Machine-learning estimates, not calculations

monoclinic HfO2, Sc at a site normally held by Hf directly beside one As atom in place of a host O atom by ML-predicted HSE06 -> binding energy (positive if they attract) (As_O(+3) + Sc_Hf(-1) → As_O–Sc_Hf(+2)) 1.39 eV